{"formula": "C8H24O4P2S", "sg": "P42/nmc", "xc": "ML-r²SCAN+rVV10 shifted to the HSE06 gap", "Abbe number": 59.4}